Machine-learning estimates, not calculations

Formula & Symmetry & System & Method & Remark & Result \\
\hline
beta-Ga2O3 & C2/m & vacancy of Ga next to interstitial K & estimated HSE06 hybrid DFT & shallow levels aren't counted & transition level above valence band (+1/0) 1.2 eV \\
4H-SiC & - & ($\mathrm{N_{i}}$ + $\mathrm{Mn_{i}}$) complex & ML-estimated HSE06 hybrid DFT & shallow levels aren't counted & transition level above valence band (+1/0) 1.88 eV \\
monoclinic ordered Hf$_{0.5}$Zr$_{0.5}$O$_2$ & No. 7 & ($\mathrm{Sr_{Zr}}$ + $\mathrm{La_{Zr}}$) complex, an ordered alloy & surrogate HSE06 hybrid DFT & shallow levels aren't counted & transition level above valence band (+2/+1) 0.46 eV \\
orthorhombic hafnium oxide (HfO$_2$) & No. 29 & ($\mathrm{W_{Hf}}$ + $\mathrm{W_{Hf}}$) complex & surrogate HSE06 hybrid DFT & shallow levels aren't counted & transition level above valence band (+1/0) 3.56 eV \\
alpha-quartz GeO$_2$ & No. 152 & ($\mathrm{Y_{Ge}}$ + $\mathrm{C_{Ge}}$) complex & estimated HSE06 hybrid DFT & shallow levels aren't counted & transition level above valence band (+2/+1) 0.38 eV \\
cubic magnesium oxide (MgO) & No. 225 & ($\mathrm{Sn_{Mg}}$ + $\mathrm{Sc_{Mg}}$) complex & ML-predicted HSE06 hybrid DFT & shallow levels aren't counted & transition level above valence band (-1/-2) 6.48 eV \\
bixbyite In$_2$O$_3$ & No. 206 & ($\mathrm{Mn_{i}}$ + $\mathrm{Hf_{In}}$) complex & surrogate HSE06 hybrid DFT & shallow levels aren't counted & transition level above valence band (+3/+2) 1.55 eV \\
alpha-Al$_2$O$_3$ & No. 167 & ($\mathrm{Ta_{Al}}$ + $\mathrm{La_{Al}}$) complex & ML-HSE06 hybrid DFT & shallow levels aren't counted & transition level above valence band (0/-1) 7.18 eV \\
HfSiO4 & I41/amd & Mg on Hf's site next to Sc on Si's site & surrogate HSE06 hybrid DFT & shallow levels aren't counted & transition level above valence band (+1/0) 0.45 eV \\
low quartz (SiO$_2$) & - & ($\mathrm{Fe_{i}}$ + $\mathrm{Cu_{Si}}$) complex & ML-estimated HSE06 hybrid DFT & shallow levels aren't counted & transition level above valence band (+1/0) 2.15 eV \\
Si-I & - & ($\mathrm{Fe_{i}}$ + $\mathrm{Te_{Si}}$) complex & ML-HSE06 hybrid DFT & shallow levels aren't counted & transition level above valence band (+1/0) 0.89 eV \\
sphalerite (ZnS) & - & ($\mathrm{Si_{S}}$ + $\mathrm{Cl_{S}}$) complex & ML-predicted HSE06 hybrid DFT & shallow levels aren't counted & transition level above valence band (+3/+1) 0.01 eV \\
2H-WS$_2$ & - & ($\mathrm{Y_{W}}$ + $\mathrm{As_{W}}$) complex & ML-HSE06 hybrid DFT & shallow levels aren't counted & transition level above valence band (-1/-2) 0.69 eV \\
diamond (C) & - & ($\mathrm{Cu_{i}}$ + $\mathrm{P_{C}}$) complex & ML-HSE06 hybrid DFT & shallow levels aren't counted & transition level above valence band (+2/+1) 1.96 eV \\
hexagonal La$_2$O$_3$ & No. 164 & ($\mathrm{Zr_{La}}$ + $\mathrm{Sn_{La}}$) complex & ML-estimated HSE06 hybrid DFT & shallow levels aren't counted & transition level above valence band (-2/-4) 4.93 eV \\
hexagonal BN & - & ($\mathrm{Y_{B}}$ + $\mathrm{Nb_{B}}$) complex & surrogate HSE06 hybrid DFT & shallow levels aren't counted & transition level above valence band (+2/+1) 1.87 eV \\
ceria (CeO2) & Fm-3m & P on O's site next to interstitial C & ML-predicted HSE06 hybrid DFT & shallow levels aren't counted & transition level above valence band (+7/+5) 1.18 eV \\
β-Si3N4 & P63/m & Hf on Si's site next to a vacancy of Si & ML-estimated HSE06 hybrid DFT & shallow levels aren't counted & transition level above valence band (-3/-4) 3.27 eV \\